Estimates for ideal, clean interfaces

## Y(0001) in contact with Ta3N5(110) (pseudobrookite type)
estimated r²SCAN+rVV10 results
remark: this method failed its lab check
interfacial work of separation: 2.65 J/m²